Calculated results with some random noise added

wurtzite gallium mononitride, lithium-aluminum pair (Li_Ga–Al_Ga); approximate HSE; complex binding energy for EF = Ev + Eg/2 (> 0 is attractive): -0.29 eV
m-hafnium(IV) oxide, sulfur-fluorine pair (S_O–F_O); approximate HSE (remark: F_O–S_O(+7) is lower with its parts further apart; F_O–S_O(+7) may not be converged; S_O(+8) may not be converged; a level of F_O–S_O may be missing); complex binding energy for Fermi level at the host's own trapped hole's level (> 0 is attractive): -1.54 eV